a-Sn0.8Ga0.2O1.9 on a 4H-SiC substrate; ML-r2SCAN with hybrid band edges (remark: a learned potential made the glass; this method failed a lab check); electron tunneling barrier -1.85 eV
a-Sm0.7Pr0.3O1.5 on a 4H-SiC substrate; ML-r2SCAN with hybrid band edges (remark: a learned potential made the glass; this method failed a lab check; 4f levels left out); electron tunneling barrier -0.30 eV
amorphous Si0.7Hf0.3O2 on monolayer MoTe2; ML-r2SCAN with hybrid band edges (remark: a learned potential made the glass; this method failed a lab check); electron tunneling barrier 2.16 eV
a-Sm0.8Er0.2O1.5 on a GaN substrate; ML-r2SCAN with hybrid band edges (remark: a learned potential made the glass; this method failed a lab check; 4f levels left out); electron tunneling barrier 1.21 eV
a-Al0.7Si0.3O1.2N0.3 on a Si3Ge substrate; ML-r2SCAN with hybrid band edges (remark: a learned potential made the glass; this method failed a lab check); electron tunneling barrier 1.96 eV
amorphous Al0.7Ta0.3O1.8 on 4H-SiC; ML-r2SCAN with hybrid band edges (remark: a learned potential made the glass; this method failed a lab check); electron tunneling barrier 0.77 eV
a-La0.5Ti0.5Se1.07N0.46 on a Si substrate; ML-r2SCAN with hybrid band edges (remark: a learned potential made the glass; this method failed a lab check); electron tunneling barrier 0.76 eV
a-Y0.9Ti0.1O1.55 on a SiGe3 substrate; ML-r2SCAN with hybrid band edges (remark: a learned potential made the glass; this method failed a lab check); electron tunneling barrier 2.19 eV